A fitted model's guesses

With ML-r²SCAN+rVV10, we obtain for a neutral missing tellurium atom in CsY₂AgTeSe₃ (Cmcm) (in the tellurium-rich limit) a defect formation energy of 2.8 eV.
With ML-r²SCAN+rVV10 with HSE06 band edges, we obtain for CuZn(110) on CaMoO4(001) (scheelite structure) an electron barrier of 0.6 eV.
With ML-HSE06 with spin-orbit coupling where it matters, averaged at 300 K, over all directions, we obtain for ordered MgAg₂Sn₀.₅Ge₀.₅Se₂S₂ (P1̄) (carriers: holes) a mean hole mass in HSE06 of 1.1 mₑ.
Calculations on the body-centered tetragonal In(001)/hexagonal Ti(101̄0) interface with ML-r²SCAN+rVV10 (remark: this method failed a lab check) yield a work of separation of 2.9 J/m².
With ML-DFT-HSE06, we obtain for Li₂CrCl₄ (C2/m) an estimated band gap of 3.3 eV.
With ML-r²SCAN with HSE06 band edges, we obtain for a missing niobium atom in columbite magnesium metaniobate (remark: further charges may be stable) a transition level above valence band (+1/0) of 1.4 eV.
With ML-HSE06 + spin-orbit coupling, we obtain for GaAs0.5Sb0.5/GaAs0.625Sb0.375 on GaSb(001) (remark: this method failed a lab check) an electron barrier from the first layer into the second of -0.1 eV.
With ML-RPBE, we obtain for an AgCuS₄(0001) slab (R3̄m) an adsorption energy of CO by RPBE of -0.2 eV.